Wherever a method is named below, the value is a machine-learned estimate of what it would give, not a calculation or measurement. Some random noise has been added.

For the sequential binding energy (energy with which the preformed neutral cluster holds one further neutral interstitial) of the complex formed when an extra Sc atom between lattice sites joins the N2V complex in Si (Fd-3m), estimated HSE06 yields 3.85 eV.
Density functional theory with estimated HSE06 puts the trapping energy (energy released when the neutral cluster binds one more neutral interstitial) for a single O interstitial bound to a vacancy with two Be on neighbouring lattice sites in germanium at 3.0 eV.
For the nearest-neighbour configuration of a single Cu interstitial and Pt substituting for Si in SiGe (remark: all defects neutral), the defect-defect binding energy at the estimated HSE06 level of theory is about 1.4 eV.
If estimated HSE06 is used for the Cd-on-Ge substitution and Sc substituting for Ge side by side in SiGe, ordered as zinc blende (the real alloy is random), the resulting defect binding energy (pair and separate parts all uncharged, positive means bound) is 0.7 eV.
When the defect in Si made by adding one W atom in an interstitial position to a single BeV defect (remark: all defects neutral) is treated with estimated HSE06, the stepwise interstitial binding energy is about 3.0 eV.
The estimated HSE06 prediction for the defect-pair binding energy of Ca at a site normally held by Ge directly beside a substitutional Zr atom in Ge (Fd-3m) (remark: all defects neutral) is about 2.3 eV.
If you need the neutral-pair binding energy (positive when the pair is more stable than its separate neutral parts) for the 1NN complex of the Li interstitial with an extra Pd atom between lattice sites in SiGe, estimated HSE06 gives 0.90 eV.
This section concerns the 1NN complex of W occupying one Ge site with Ni on the Ge sublattice in Ge (remark: all defects neutral), whose pair binding energy in estimated HSE06 is 0.4 eV.
